Values estimated by a neural network for real and hypothetical materials (not simulated directly)

When BaHf0.5Ti0.5O3/NaTaO3 on PrScO3(001) is calculated with an ML model of a dielectric-dependent hybrid + spin-orbit coupling (remark: this method failed a lab check), the VBO (first layer relative to the second layer) is -0.02 eV.

We ran ML-r²SCAN+rVV10 on amorphous B58H16C16N10 at 1.770 g/cm³ (remark: a learned potential made the glass) and found that its per-atom formation energy is -0.01 eV/atom.

When Tl2ScCl6 (P4/mnc) is calculated with ML-r²SCAN+rVV10, the mh* is 2.08 m_e.

When Mg4Mn9O13 (No. 160) (300 K) is calculated with ML-r²SCAN+U, the isotopically pure lattice thermal conductivity is 9.7 W/(m·K).